Estimates from a network trained on simulations for possibly hypothetical materials (not first-principles results)

Nb2PdSn (Immm); ML-r2SCAN; bulk over shear modulus 3.32
Cl$_5$GdKRb (Pnma, No. 62); ML-r2SCAN+rVV10; bulk over shear modulus 1.97
MgRh$_4$Sr$_2$Zn$_3$ (P$\bar{4}$m2, No. 115); ML-r2SCAN; bulk over shear modulus 2.91
monoclinic Ba2PrSbO6 (P2_1/c); ML-r2SCAN; bulk over shear modulus 2.28
Sc5Zr5Sb6 (Amm2); ML-r2SCAN+rVV10; bulk over shear modulus 1.85
C$_6$H$_3$Li$_2$F$_3$O$_7$ (P2$_1$, No. 4); ML-r2SCAN+rVV10; bulk over shear modulus 2.15
Bi$_2$Co$_4$Ti$_7$W (C2, No. 5); ML-r2SCAN; bulk over shear modulus 2.21
Cr$_4$Ta$_5$W (I4$_1$/acd, No. 142); ML-r2SCAN; bulk over shear modulus 2.82
Ba$_3$C$_4$Co (C2/m, No. 12); ML-r2SCAN; bulk over shear modulus 2.82
Mg$_3$N$_4$Ta$_2$ (Pmn2$_1$, No. 31); ML-r2SCAN; bulk over shear modulus 1.55
Li$_3$NbSc$_2$Zn$_9$ (P6/mmm, No. 191); ML-r2SCAN; bulk over shear modulus 1.53
DyNb$_4$Sn$_2$ (Pnnm, No. 58); ML-r2SCAN; bulk over shear modulus 2.91
chromium (Im$\bar{3}$m, No. 229); ML-r2SCAN; bulk over shear modulus 0.925
Ba4Zn2B6Se15 (P-6); ML-r2SCAN; bulk over shear modulus 2.07
CCe$_2$Pt$_2$ (R$\bar{3}$m, No. 166); ML-r2SCAN; bulk over shear modulus 2.87
BaCuO$_6$S$_2$ (P1, No. 1); ML-r2SCAN; bulk over shear modulus 2.31